Task: estimate the ML-r²SCAN+rVV10 with HSE06 band edges result for the Fm-3m CaO(100)/P4mm PbTiO₃(100) heterointerface.
Answer: VBO (film relative to the substrate) -0.7 eV